ML-r2SCAN+rVV10 predicts that a NbP (001)/Ta (100) stack (remark: this method failed a lab check) has an interfacial work of separation of 4.65 J/m^2. ML-r2SCAN+U+rVV10 predicts that Br₄CoMn [P3̄, No. 147] has a hole effective mass of 3.01 mₑ. ML-HSEsol predicts that HLiSiSr₂ [P6₃/mmc, No. 194] has a heat of formation of -0.43 eV atom⁻¹. ML-r2SCAN meta-GGA predicts that InLuO₃ [P6₃cm, No. 185] has an ε∞ of 4.15. ML-HSE06 hybrid DFT predicts that F₆Fr₂GaTl [Fm3̄m, No. 225] has an ε∞ of 2.59. ML-r2SCAN meta-GGA gives FMn₂O₁₁SbSr₂TaTc₂ [I4₁, No. 80] a predicted bandgap energy of 1.16 eV. ML-HSE06 hybrid DFT predicts that Cl₂Hg₂LiP [I4₁/amd, No. 141] has a heat of formation of -0.86 eV atom⁻¹. ML-r2SCAN meta-GGA gives HfNiGe2 [P4/nmm] a shear elastic modulus of 76 GPa. ML-r2SCAN with HSE06 band edges gives Re on CdS(0001) (remark: this method failed a lab check) a Schottky barrier Φn of -0.09 eV. ML-r2SCAN on a learned potential's paths gives Mgᵢ diffusion in Al₄MgNi₅ [Cm, No. 8] (path: the easiest) an activation barrier for hopping of 0.28 eV. ML-r2SCAN meta-GGA predicts that a SnC₆As₂H₁₈Br₄(0 1 1) slab [P2₁/c, No. 14] has a specific surface energy of 0.04 J/m^2. ML-r2SCAN meta-GGA gives Hf₃LiTe₂Zr₃ [P6̄2m, No. 189] a K0 of 102 GPa. ML-r2SCAN meta-GGA predicts that BaSrAgAu [P6] has a heat of formation of -0.53 eV atom⁻¹. ML-RPBE predicts that the (210) surface of TiPtSi [Pnma] has a RPBE Ead(OH) of -1.13 eV. ML-r2SCAN meta-GGA gives the a-SiO₂/a-HfO₂ heterostructure with a ternary oxide interlayer of 50 cation% Rb and 50 cation% Sc (remark: a learned potential made the glass; this method failed a lab check; the HfO2 is largely crystalline) a ΔVT of -1.138 V. ML-r2SCAN meta-GGA gives Nb3Pt on ZnO(000-1) an interfacial energy per unit area (γ_int) of -1.12 J/m^2. ML-RPBE gives an AuMg₂Ni(1 0 3) slab [P4/mmm, No. 123] a RPBE adsorption energy of N of -0.01 eV. ML-r2SCAN meta-GGA gives a film of AgPt on amorphous Al₂O₃, with 2 interfacial O atoms per nm² (remark: a learned potential made the glass) an unrelaxed interfacial separation energy per unit area of 1.70 J/m^2. ML-r2SCAN meta-GGA predicts that a-Sn₂₅.₆Zn₅.₃Si₄.₂O₆₄.₉ (remark: a learned potential made the glass) has a static dielectric constant of 13.4. ML-r2SCAN+rVV10 predicts that ML BiOBr contacted by Al (111) has an unrelaxed separation energy per unit area of 0.29 J/m^2. ML-r2SCAN+rVV10 with HSE06 band edges gives substitutional lanthanum on the strontium site in strontium indium sulfide (SrIn₂S₄) [Fddd, No. 70] (in the growth that favours it most) (remark: further charges may be stable) a ΔHf (EF = E_VBM + Eg/2) of -0.30 eV. ML-r2SCAN meta-GGA gives the (110) surface of Sr2CaH6 [Fm-3m] an ionization energy of 5.05 eV. ML-r2SCAN with hybrid band edges gives amorphous Nd0.9Tm0.1O1.5 on 4H-SiC (remark: a learned potential made the glass; this method failed a lab check; 4f levels left out) a conduction band step from 4H-SiC to Nd₀.₉Tm₀.₁O₁.₅ of -0.28 eV. ML-r2SCAN meta-GGA gives a-Ti₂₃.₁Si₅.₁La₃.₇Hf₂O₆₆ (remark: a learned potential made the glass) a static dielectric constant of 22.5.